Machine-learning estimates (not simulated directly).

cubic Rb2Se (rubidium selenide) (Fm-3m) by ML-r2SCAN+rVV10 and r2SCAN -> highest polar longitudinal optical phonon frequency 138 cm⁻¹